The numbers that follow are not calculations or measurements: all are machine-learned estimates of what the specified method would give. Some random noise has been added.

For a system consisting of the iron interstitial at the interface that SiGe (100) forms with AuAl2 (fluorite type) (remark: an idealized interface), the surrogate r2SCAN meta-GGA interfacial segregation energy (energy at the preferred interface site, taking the semiconductor interior as zero) is -1.9 eV.
The table lists the surrogate HSE06 hybrid DFT binding energy E_b (> 0 is attractive) for neutral pair from neutral constituents for the nickel–hafnium complex (Ni(Y)–Hf(Y)) in cubic yttrium oxide as about 1.1 eV.
For the Mo_i defect added to the In2V cluster in diamond cubic Si (remark: all defects neutral), we find the surrogate HSE06 hybrid DFT binding energy of the added interstitial to be about 2.2 eV.
The value we adopt for the surrogate r2SCAN+rVV10 relaxed film-substrate work of separation of Ag (001) bonded to Fe2P-type Pd2Si (11-21) with 6.6 atoms of nitrogen per square nanometre in between (remark: this method has passed no lab check, and failed one on pairs that react) is 1.4 J/m^2.
We consider Re (0001) on CrB-type VB (111) with chlorine impurities at 2.9e14 cm⁻² trapped beneath the film (remark: this method has passed no lab check, and failed one on pairs that react), for which the surrogate r2SCAN+rVV10 relaxed work of separation (impurity left on the energetically preferred surface) is 2.3 J/m^2.
Applied to the arsenic-on-Si substitution where Ga meets Si (111) (remark: an idealized interface), surrogate r2SCAN meta-GGA gives the energy of segregation (dopant at the optimal interface site minus dopant in the semiconductor) as -0.7 eV.
Modelling an overlayer of Cu (111) on rock salt-type CaO (001) with 5.0 atoms of nitrogen per square nanometre at the buried interface (remark: this method failed a lab check: a work of adhesion's change between two substrates) with surrogate r2SCAN+rVV10, one finds that the relaxed work of separation is 0.26 J/m^2.
In surrogate HSE06 hybrid DFT, the pairing energy (> 0 is attractive) for neutral pair from neutral constituents associated with the complex formed by a Mo vacancy and a Pd substitutional on Mo in 2H-MoS2 (P6_3/mmc, #194) is 0.48 eV.
As for an extra gold atom between lattice sites sitting between the ScSb film and the Ge (100) surface (remark: an idealized interface), the dopant segregation energy (best interface site relative to the semiconductor interior, negative if the interface is preferred) with surrogate r2SCAN meta-GGA comes out at -2.2 eV.
If you need the work of separation after relaxation for the Ta (110)/M′-fergusonite-type YTaO4 (010) junction incorporating 9.3e14 atoms/cm² of manganese (remark: not checked against measurements), surrogate r2SCAN meta-GGA gives 1.0 J/m^2.
For the complex formed by a bismuth dopant on a germanium site and a hafnium dopant on a silicon site in zinc-blende Si₀.₅Ge₀.₅ (F4̄3m, ordered alloy phase), the binding energy Eb (neutral pair from neutral constituents, energy cost of separating the pair) expected from surrogate HSE06 hybrid DFT is about 1.44 eV.
The predicted trapping energy (energy released when the neutral cluster binds one more neutral interstitial) for an interstitial boron atom attached to a vacant site bordered by two S in substitutional positions in elemental silicon, using surrogate HSE06 hybrid DFT, is 3.9 eV.
Checked the surrogate r2SCAN meta-GGA segregation energy per dopant atom for the zinc interstitial at the Si (100) face beneath a layer of Ni2In3 (remark: an idealized interface) and got -2.2 eV.
With the surrogate HSE06 hybrid DFT functional, the interstitial binding energy (relative to the existing neutral cluster and a distant neutral interstitial, positive if bound) for a single tungsten interstitial added to a complex of one vacancy and four Se on adjoining lattice sites in α-Ge works out to 1.64 eV.
Note that the surrogate r2SCAN meta-GGA interfacial segregation energy for a single silver interstitial at the interface between Re and Si (110) (remark: an idealized interface) is -1.9 eV.
With surrogate r2SCAN meta-GGA, the bulk-to-interface transfer energy (dopant energy at the best interface site minus that in the semiconductor) for the nickel interstitial at the Si (100) face beneath a layer of a-Ho2Si2O7 (remark: an idealized interface; a learned potential made the glass) is -0.80 eV.
